These calculated values have been blurred a little, so none is exact

crystal & space group & system & method & rate-limiting migration barrier (within the (0 0 1) plane) [eV] \\
\hline
SiC & P63mc & Sb_Si-V_Si pair in charge state +1, 4H, unpaired electrons: 2 & approximate r2SCAN & 6.22 \\